Output of a DFT surrogate for materials that may not exist (not first-principles results)

Task: estimate the ML-r²SCAN+rVV10 result for the (001) surface of LiTl2US4 (P2/m).
Answer: E_surf 0.29 J/m^2

Q: What does an ML model of the study of adsorption in HSE06+D4 (starting from r²SCAN's structures) give for La4ScTi3P7(120) (Pca2_1, no. 29)?
A: The adsorption energy E_ads of HCOO calculated using HSE06 with the D4 dispersion correction is -3.79 eV.